However they are worded, all statements below give machine-learned estimates of the named method's results, not calculations or measurements. Some random noise has been added.

For reference, the estimated r²SCAN solute segregation energy (energy with the dopant at its preferred interface site less that with it in the semiconductor) for the Cr3Si/Si(001) heterointerface hosting one Al atom in place of a host Si atom (remark: an idealized interface) is -1.93 eV.
System: Al(001) in contact with Al2O3(0001) (corundum structure) across an interface containing 7.2 atoms of Ti per square nanometre (remark: this method failed a lab check: a work of adhesion's change between two substrates); functional: estimated r2SCAN+rVV10; relaxed separation work: 1.8 J/m².
Property: dopant segregation energy (positive if the dopant prefers the semiconductor interior to every interface site); system: a substitutional Se atom at the interface of La on Si(110) (remark: an idealized interface); estimated r²SCAN value: about -3.96 eV.
For a Sb_S-Sc_Zn pair in zinc-blende ZnS (F-43m, #216), the binding energy (positive if they attract) (between neutral defects) at the estimated HSE06 level of theory is 2.4 eV.
